* Re2MgSr4O12 in No. 166: ML-r²SCAN (remark: without LO-TO splitting) highest phonon wavenumber at q = 0 (without LO–TO splitting) 880 cm⁻¹
* Ga2BeTe4 in No. 82: ML-r²SCANh (remark: without LO-TO splitting) highest phonon wavenumber at q = 0 (without LO–TO splitting) 434 cm⁻¹
* Hf8FeSb10Pd8Pt in P-6: ML-r²SCAN (remark: without LO-TO splitting) highest phonon wavenumber at q = 0 (without LO–TO splitting) 220 cm⁻¹
* ordered NaI0.75Br0.25 in No. 121: ML-r²SCAN+rVV10 (remark: without LO-TO splitting) highest phonon wavenumber at q = 0 (without LO–TO splitting) 183 cm⁻¹
* MoTi2Ca3O9 in No. 6: ML-r²SCAN+U (remark: without LO-TO splitting) highest phonon wavenumber at q = 0 (without LO–TO splitting) 805 cm⁻¹
* Na4SiSe4 in Pnma: ML-r²SCAN+rVV10 (remark: without LO-TO splitting) highest phonon wavenumber at q = 0 (without LO–TO splitting) 433 cm⁻¹
* Sr4Ca4Ti3Ge5O24 in P-1: ML-HSE (remark: without LO-TO splitting) highest phonon wavenumber at q = 0 (without LO–TO splitting) 882 cm⁻¹
* InHoS2 in No. 160: ML-r²SCAN (remark: without LO-TO splitting) highest phonon wavenumber at q = 0 (without LO–TO splitting) 276 cm⁻¹
* CaBaCs2Si3P3H9 in No. 225: ML-r²SCAN0 (remark: without LO-TO splitting) highest phonon wavenumber at q = 0 (without LO–TO splitting) 1877 cm⁻¹
* BeSi2Ag6As2S11 in Cc: ML-r²SCAN (remark: without LO-TO splitting) highest phonon wavenumber at q = 0 (without LO–TO splitting) 604 cm⁻¹
* Ba6La2In2CoS13 in R-3c: ML-r²SCAN+rVV10 (remark: without LO-TO splitting) highest phonon wavenumber at q = 0 (without LO–TO splitting) 333 cm⁻¹
* Pt2TeSe4 in No. 227: ML-r²SCAN (remark: without LO-TO splitting) highest phonon wavenumber at q = 0 (without LO–TO splitting) 218 cm⁻¹
* Al4CdSb4Se in No. 8: ML-r²SCANh (remark: without LO-TO splitting) highest phonon wavenumber at q = 0 (without LO–TO splitting) 353 cm⁻¹
* VNbSrO6 in No. 146: ML-r²SCAN (remark: without LO-TO splitting) highest phonon wavenumber at q = 0 (without LO–TO splitting) 846 cm⁻¹
* BaMg4Ag4 in I4/m: ML-r²SCAN (remark: without LO-TO splitting) highest phonon wavenumber at q = 0 (without LO–TO splitting) 243 cm⁻¹
* CsPTeO5 in No. 2: ML-PBE0 (remark: without LO-TO splitting) highest phonon wavenumber at q = 0 (without LO–TO splitting) 1154 cm⁻¹
* Ca2Ti3O8 in C2/m: ML-PBE0 (remark: without LO-TO splitting) highest phonon wavenumber at q = 0 (without LO–TO splitting) 709 cm⁻¹
* Al15CoMg8O32 in No. 166: ML-r²SCAN (remark: without LO-TO splitting) highest phonon wavenumber at q = 0 (without LO–TO splitting) 795 cm⁻¹
* C6H8N4O6S2 in C2/c: ML-r²SCAN+rVV10 (remark: without LO-TO splitting) highest phonon wavenumber at q = 0 (without LO–TO splitting) 3356 cm⁻¹
* FeCsO2 in No. 19: ML-r²SCAN+U (remark: without LO-TO splitting) highest phonon wavenumber at q = 0 (without LO–TO splitting) 741 cm⁻¹
* LaGaN2 in P3121: ML-HSE (remark: without LO-TO splitting) highest phonon wavenumber at q = 0 (without LO–TO splitting) 752 cm⁻¹
* ordered CsTe0.5S1.5 in No. 147: ML-HSE (remark: without LO-TO splitting) highest phonon wavenumber at q = 0 (without LO–TO splitting) 409 cm⁻¹
* CsVO3 in Pbcm: ML-r²SCAN (remark: without LO-TO splitting) highest phonon wavenumber at q = 0 (without LO–TO splitting) 984 cm⁻¹
* ZnPbP2O7 in P-1: ML-r²SCAN (remark: without LO-TO splitting) highest phonon wavenumber at q = 0 (without LO–TO splitting) 1166 cm⁻¹